compound  space group  functional  result
Ba2 O1 S7 Th2  P2_1  ML-HSE06 with spin-orbit coupling where it matters, averaged at 300 K, over all directions  avg. m_h* at the HSE06 level 1.05 m0
C10 F15 N1 O2 Se1  R3  ML-r²SCAN+rVV10  effective mass (holes) 13.1 m0
Np1 O8 Rb1 V2  C2/m  ML-DFT (r2SCAN)  effective mass (holes) 11.9 m0
K2MgCl4  Fd-3m  ML-r²SCAN+rVV10  effective mass (holes) 3.9 m0
Hg1 Mg5 S6  C2/c  an ML model of a calculation of effective masses (r²SCAN on HSE06's structure, without spin-orbit coupling)  direction-averaged hole mass 0.88 m0
K2Mn(C2O4)2·6H2O  P2_1/c  ML-r²SCAN+U+rVV10  effective mass (holes) 24.4 m0
C30H30Er2V2O16  P-1  ML-r²SCAN+rVV10  effective mass (holes) 24.8 m0
Br4 Na2 Zn1  P2_1  ML-r²SCAN+rVV10  effective mass (holes) 2.55 m0
Ag6CuB4O10  P-1  ML-DFT (r2SCAN)  effective mass (holes) 6.8 m0
As7 Ge1 In21 P16  P-1  ML-DFT (r2SCAN)  effective mass (holes) 0.65 m0
Na2FeF5  Immm  ML-r²SCAN+U  effective mass (holes) 9.3 m0
Mn2 S3  Fdd2  ML-r²SCAN+rVV10  effective mass (holes) 1.36 m0
Ba3 O5 Zr1  I4/mcm  ML-r²SCAN+rVV10  effective mass (holes) 1.38 m0
Ba2EuNbO6  C2/c  ML-DFT (r2SCAN)  effective mass (holes) 3.8 m0
Ba2 H1 I1 O2  C2/m  ML-r²SCAN+rVV10  effective mass (holes) 3.4 m0
Br5 Cs1 Pb2  I4/mcm  ML-r²SCAN+rVV10  effective mass (holes) 2.44 m0
CaRhSbS6  P312  ML-DFT (r2SCAN)  effective mass (holes) 2.07 m0
Ba1 Ca1 O6 Sn1 Zr1  F-43m  ML-DFT (r2SCAN)  effective mass (holes) 1.96 m0
Ir1 Mo1 O6 Sr2  P-1  ML-r²SCAN+U  effective mass (holes) 2.26 m0
Al3 As5 Cs2 O18  C2/c  ML-DFT (r2SCAN)  effective mass (holes) 9.7 m0
Cl6 K1 Na1 Te1  P312  ML-HSE06 with spin-orbit coupling where it matters, averaged at 300 K  avg. m_h* at the HSE06 level 11.5 m0
Ag1 Cl6 Na2 Sb1  Cmm2  ML-r²SCAN+rVV10  effective mass (holes) 1.49 m0
In2 Na2 Se6 Si1  Cc  ML-r²SCAN+rVV10  effective mass (holes) 1.76 m0
CsGe2As2PF12  P312  ML-r²SCAN+U+rVV10  effective mass (holes) 8.9 m0